crystalline W3Lu gate electrode on a-HfO2, with 2 O/nm² at the interface by ML-r2SCAN meta-GGA (remark: a learned potential made the glass) -> unrelaxed interfacial separation energy per unit area 3.8 J m⁻²
(211)-oriented RaLa2PdO5 surface (P4/mbm) by ML-r2SCAN+D4 -> IP 4.0 eV
(11-21)-oriented Mn2CrCuS2O12 surface (P31), from the bulk band edges by ML-HSE06 hybrid DFT -> IP 8.1 eV
junction between PbSn0.5Ti0.5O3 and SrSn0.25Ti0.75O3 on KNb0.75Sb0.25O3(001) by an ML model of a dielectric-dependent hybrid + SOC (remark: this method failed a lab check) -> band offset VBM(PbSn0.5Ti0.5O3) − VBM(SrSn0.25Ti0.75O3) 0.8 eV
(10-10)-oriented Ba2Mg(CO3)3 surface (P31c) by ML-r2SCAN meta-GGA -> IP 5.2 eV
non-crystalline S-Te-As (41 at.% Te and 7 at.% As, balance S) by ML-r2SCAN+rVV10 (remark: a learned potential made the glass) -> energy of formation 0.1 eV per atom
potassium tetratitanate (K2Ti4O9) (P21/m), (012) slab, from the bulk band edges by ML-HSE06 hybrid DFT -> IP 7.3 eV
non-crystalline Al-Ti-O (cation ratio Al:Ti = 97:3) by ML-r2SCAN+rVV10 (remark: a learned potential made the glass) -> energy of formation -3.2 eV per atom
junction between KTa0.5Nb0.5O3 and LaAl0.25Sc0.75O3 on SrTiO3(001) by an ML model of a dielectric-dependent hybrid + SOC (remark: this method failed a lab check) -> band offset VBM(KTa0.5Nb0.5O3) − VBM(LaAl0.25Sc0.75O3) -0.2 eV
Zr2Te (C2/m) by ML-r2SCAN meta-GGA -> E_form -0.7 eV per atom
Ta2Ni9Ga (Cmmm) by ML-r2SCAN meta-GGA -> E_form -0.3 eV per atom
(213)-oriented Pd2NiAl surface (I4/mmm) by ML-r2SCAN meta-GGA -> work function Φ 4.5 eV
ReGaGe (I4mm) by ML-r2SCAN+rVV10 -> direction-averaged phonon thermal conductivity of the isotopically pure crystal at room temperature from the Boltzmann transport equation with r2SCAN 16 W m⁻¹ K⁻¹
Mg2Ge(110) with an Ir2Si(001) overlayer by ML-r2SCAN+rVV10 (remark: this method failed a lab check) -> W_sep 2.7 J m⁻²
SrGe2O5 (Cmce) by ML-r2SCAN meta-GGA -> ε_inf 3.6
non-crystalline barium gallium aluminum oxide (Ba0.54Ga0.27Al0.19O1.23) by ML-r2SCAN meta-GGA (remark: a learned potential made the glass) -> low-frequency dielectric constant 14
Be2Ge2SbP3 (P2/c) by ML-r2SCAN+rVV10 -> m_e* 0.3 m₀
Ag2TeSe3 (Cmc21) by ML-r2SCAN+rVV10 -> hole effective mass 1.2 m₀
non-crystalline hafnium aluminum zirconium tellurium oxide (Hf0.32Al0.3Zr0.22Te0.16O1.85) by ML-r2SCAN meta-GGA (remark: a learned potential made the glass) -> low-frequency dielectric constant 16
Mg4Au5Al (P4/mmm) by ML-r2SCAN meta-GGA -> predicted energy gap 0.0 eV
CaS(100) with a LaCuO3(01-12) overlayer by ML-r2SCAN+rVV10 (remark: this method failed a lab check) -> W_sep 1.8 J m⁻²
(101)-oriented OCoSi surface (Cmcm) by an ML model of the study of adsorption in HSE06 (starting from r2SCAN's structures) -> HSE06 adsorption energy of CO -1.3 eV
Cu3Au(111) on ZnF2(110) (rutile structure) by ML-r2SCAN+rVV10 with HSE06 band edges -> electron Schottky barrier 1.4 eV
BaMn3S4 (P3121) by ML-r2SCAN meta-GGA -> optical dielectric constant calculated with r2SCAN 5.5